Neural-network predictions for materials that may not exist

Ti3Mg2O8 (201) surface (space group #14) by ML-r2SCAN meta-GGA → γ_surf 1.01 J m-2
Pd2Hg3Rb10O20 (001) surface (space group #141) by ML-r2SCAN meta-GGA → γ_surf 0.26 J m-2
CaNb4VO12 (space group P1), (001) surface by ML-r2SCAN+U → γ_surf 0.90 J m-2
PtRhScY (103) surface (space group #99) by ML-r2SCAN+rVV10 → γ_surf 1.55 J m-2
ScRbGeSeS3 (001) surface (space group #2) by ML-r2SCAN meta-GGA → γ_surf 0.16 J m-2
CaSr4Ba11O16 (103) surface (space group #139) by ML-r2SCAN meta-GGA → γ_surf 0.59 J m-2
HfMnGe (space group Pnma), (102) surface by ML-r2SCAN meta-GGA → γ_surf 2.03 J m-2
La2NiIr4P3 (space group P-4m2), (112) surface by ML-r2SCAN meta-GGA → γ_surf 1.35 J m-2
C6H6N4O4 (02-1) surface (space group #2) by ML-r2SCAN+U → γ_surf 0.13 J m-2
Mg5CdS6 (space group C2), (10-1) surface by ML-r2SCAN meta-GGA → γ_surf 0.56 J m-2
Ir5Zn (151) surface (space group #65) by ML-r2SCAN meta-GGA → γ_surf 2.35 J m-2
triuranium pentasilicide (010) surface (space group #43) by ML-r2SCAN meta-GGA → γ_surf 1.34 J m-2